crystal	space group	theory	remark	highest Γ-point phonon frequency [cm⁻¹]
ordered KTlPb<sub>2</sub>Br<sub>1.5</sub>Cl<sub>4.5</sub>	P-1, no. 2	ML-r2SCAN+rVV10	without LO-TO splitting	202
Pb<sub>15</sub>Zr<sub>16</sub>ReO<sub>48</sub>	Cm, no. 8	ML-r2SCANh	without LO-TO splitting	779
CaPd(PO<sub>4</sub>)<sub>2</sub>	C2/c, no. 15	ML-r2SCAN meta-GGA	without LO-TO splitting	1178
La2NiAlO6	R3	ML-r2SCAN+U	without LO-TO splitting	686
V<sub>3</sub>Sc<sub>2</sub>C	P4<sub>1</sub>32, no. 213	ML-r2SCAN meta-GGA	without LO-TO splitting	622
CaCu6Si4Ge	Cmcm	ML-r2SCAN meta-GGA	without LO-TO splitting	389
V<sub>5</sub>Fe<sub>4</sub>N<sub>4</sub>	P6/mmm, no. 191	ML-r2SCAN meta-GGA	without LO-TO splitting	694
Mg<sub>2</sub>Al<sub>2</sub>GaSbTe<sub>4</sub>O<sub>5</sub>	C2/m, no. 12	ML-r2SCAN meta-GGA	without LO-TO splitting	797
LaSbO	Pnma, no. 62	ML-r2SCAN meta-GGA	without LO-TO splitting	402
Na<sub>3</sub>CuNb<sub>4</sub>O<sub>12</sub>	P-1, no. 2	ML-r2SCANh	without LO-TO splitting	881
CaCoSi	Pnma, no. 62	ML-r2SCAN meta-GGA	without LO-TO splitting	353
Na<sub>5</sub>Mn<sub>2</sub>AlF<sub>12</sub>	P-1, no. 2	ML-HSE06 hybrid DFT	without LO-TO splitting	614
Ag<sub>2</sub>ZnGeTe<sub>4</sub>	I-42m, no. 121	ML-r2SCAN+rVV10	without LO-TO splitting	221
Cs<sub>2</sub>Pt(OH)<sub>6</sub>	P-3, no. 147	ML-r2SCAN+rVV10	without LO-TO splitting	3699
Sr<sub>2</sub>MoO<sub>5</sub>	I4mm, no. 107	ML-r2SCAN meta-GGA	without LO-TO splitting	909
Cu2Mo3O8	Cm	ML-r2SCAN+U	without LO-TO splitting	791
Mg<sub>7</sub>RePb<sub>14</sub>I<sub>45</sub>	Pbam, no. 55	ML-r2SCAN+U+rVV10	without LO-TO splitting	227
Ra<sub>2</sub>Ag<sub>2</sub>SeS<sub>2</sub>	C2/m, no. 12	ML-r2SCAN+rVV10	without LO-TO splitting	249
Li<sub>2</sub>CaMgC<sub>3</sub>O<sub>9</sub>	Amm2, no. 38	ML-r2SCAN meta-GGA	without LO-TO splitting	1567
AcAlTeO<sub>6</sub>	P-31c, no. 163	ML-HSE06 hybrid DFT	without LO-TO splitting	764
Cs<sub>4</sub>LiV<sub>2</sub>AgS<sub>8</sub>	P-1, no. 2	ML-r2SCAN+rVV10	without LO-TO splitting	520
BiSc2RuO8	Cmmm	ML-r2SCAN meta-GGA	without LO-TO splitting	752
ZnMoO4	Pmn21	ML-r2SCAN meta-GGA	without LO-TO splitting	965
Ag2Mn3S6	P4/m	ML-r2SCAN meta-GGA	without LO-TO splitting	343
AgCdInSe<sub>3</sub>	Cm, no. 8	ML-r2SCAN+rVV10	without LO-TO splitting	221
CaMgMo2O8	I-4m2	ML-r2SCAN meta-GGA	without LO-TO splitting	957
NaCeN2H	Pbcm	ML-r2SCAN meta-GGA	without LO-TO splitting	3120
Sr<sub>2</sub>Sn<sub>3</sub>P<sub>2</sub>Ir<sub>2</sub>	P2<sub>1</sub>/m, no. 11	ML-r2SCAN meta-GGA	without LO-TO splitting	346
TlGaTi<sub>4</sub>O<sub>10</sub>	I4/m, no. 87	ML-HSE06 hybrid DFT	without LO-TO splitting	899
Ra2Sc2O5	P4/mmm	ML-r2SCAN meta-GGA	without LO-TO splitting	694
monoclinic Nd3CuSnSe7	C2/c, #15	ML-r2SCAN+rVV10	without LO-TO splitting	261
Ca<sub>3</sub>ZnPN<sub>7</sub>	Cm, no. 8	ML-r2SCAN+rVV10	without LO-TO splitting	1194